Values estimated by a neural network for possibly hypothetical materials (not first-principles results):

Formula, Theory, Remark, Static dielectric constant
non-crystalline Hf25.6Al7.8Zr3.7O47.8N15.1, ML-r2SCAN, a learned potential made the glass, 20.2
amorphous Si75La13B12 oxynitride with 44% N, ML-r2SCAN, a learned potential made the glass, 8.4